Estimates, from a fitted model

Worth remembering: lutetium hafnate has an ML-estimated second-order elastic constant C44 of 73 GPa.
As for Nb₀.₆₉Mg₀.₃₁GeO₃, its ML-estimated elastic constant C44 is 38.5 GPa.